Output of a DFT surrogate for possibly hypothetical materials (not simulated directly)

Calculations on tetragonal Zr<sub>5</sub>Al<sub>13</sub>Ge<sub>2</sub> (P-4) with ML-DFT-r2SCAN yield a bulk modulus of 110 GPa. Calculations on Zr3O (P6322) with ML-DFT-r2SCAN yield a formation energy of -1.47 eV per atom. Calculations on the interface of Cd<sub>0.5625</sub>Zn<sub>0.4375</sub>Se with InP, pseudomorphic on AlAs<sub>0.75</sub>P<sub>0.25</sub>(110) with ML-HSE06+SOC (remark: this method failed a lab check) yield a hole barrier from the first layer into the second of -0.42 eV. Calculations on a Li interstitial (Li<sub>i</sub>) in orthorhombic KCuS (Pnma) with ML-r2SCAN+rVV10 with HSE06 band edges (remark: further charges may be stable) yield a transition level above valence band (+1/0) of 2.66 eV. With ML-DFT-HSE06, we obtain for monoclinic VU<sub>2</sub>S<sub>5</sub> (C2/c) an estimated band gap of 1.03 eV. Calculations on Sb on Te's site in GaSbTe (Pnma) with ML-DFT-HSE06 (remark: further charges may be stable) yield a transition level above valence band (0/-1) of 0.14 eV. Calculations on Y4P2Pd (R-3m) with ML-r2SCAN+rVV10 yield a bulk modulus of 74 GPa. With ML-DFT-HSE06, we obtain for tetragonal TaIr<sub>12</sub>Ge<sub>3</sub>B<sub>2</sub> (P-4m2) an estimated band gap of 0.00 eV. Calculations on Al at the Sn position (Al<sub>Sn</sub>) in chalcopyrite MgSnSb<sub>2</sub> (under the most favorable growth conditions for the defect) with ML-r2SCAN+rVV10 with HSE06 band edges (remark: further charges may be stable) yield a formation energy with Fermi level in mid gap of 0.17 eV. With ML-DFT-r2SCAN, we obtain for TiOs/ZnO(0001) an interface energy of -0.46 J/m². Calculations on the (112) surface of orthorhombic YPdSi (Pnma) with ML-DFT-r2SCAN yield a surface energy of 1.43 J/m². Calculations on a-Hf<sub>0.8</sub>In<sub>0.2</sub>O<sub>1.9</sub> on Ge<sub>7</sub>Sn with ML-r2SCAN with hybrid band edges (remark: a learned potential made the glass; this method failed a lab check) yield an electron barrier of 2.35 eV.